Mo2GaHf4 (space group Cmcm) was studied in ML-DFT-r2SCAN, where its plasma frequency equals 3.13 eV.

Li4SiAg4GeRu2 (space group R3) was studied in ML-DFT-r2SCAN, where its energy of formation equals -0.18 eV per atom.